Rough figures, taken from calculations and perturbed at random

approximate r2SCAN meta-GGA predicts that H diffusing interstitially in SnO (tin(II) oxide) (P4/nmm) (tetragonal, +1 charge state) has a migration barrier (within the (0 0 1) plane) of 0.27 eV.
approximate HSE06 hybrid DFT predicts that the (O_N–C_B) defect complex in h-boron nitride (P6_3/mmc) has a transition level below conduction band (+2/+1) of 3.29 eV.